Ca₃Al₂Ge₄ (C2/m), neutral Al vacancy defect, Al-rich / ML-DFT (r2SCAN) / formation enthalpy 1.28 eV
K₃BiTe₃ (R3m), neutral Te vacancy defect, Te-rich / ML-DFT (r2SCAN) / formation enthalpy 1.93 eV
BaCeAsP (R3), neutral Ba vacancy defect, Ba-rich / ML-r²SCAN+rVV10 / formation enthalpy 5.33 eV
SrGa₂O₄ (Pmmn), neutral O vacancy defect, O-rich / ML-DFT (r2SCAN) / formation enthalpy 5.24 eV
InC (Pcc2), neutral C vacancy defect, C-rich / ML-DFT (r2SCAN) / formation enthalpy 2.16 eV
Ca₂NbN₃ (Cmc2₁), neutral N vacancy defect, N-rich / ML-DFT (r2SCAN) / formation enthalpy 3.85 eV
Ag₂ZnGeS₄ (I4̄), neutral S vacancy defect, S-rich / ML-r²SCAN+rVV10 / formation enthalpy 2.08 eV
Sr₄MnIrO₈ (Cmmm), neutral Ir vacancy defect, Ir-rich / ML-r²SCAN+U / formation enthalpy 3.82 eV